Learned estimates of DFT results for materials that may not exist:

Ba2Ca(BO3)2 [C2/m] by ML-DFT-r2SCAN → total (electronic + ionic) dielectric constant 11.5
PbTiO3/LaGa0.25Sc0.75O3 on CaHfO3(001) by an ML model of a dielectric-dependent hybrid with spin–orbit coupling (remark: this method failed a lab check) → valence-band offset (PbTiO3 minus LaGa0.25Sc0.75O3) 1.13 eV
β-TeO3(01-12)/cubic Rb2TeCl6(110) heterointerface by ML-r2SCAN+rVV10 with HSE06 band edges → valence-band offset (TeO3 minus Rb2TeCl6) -2.06 eV
Ag2GeTe3 [Cc, No. 9] by ML-r2SCAN+rVV10 → m_e* 0.092 m0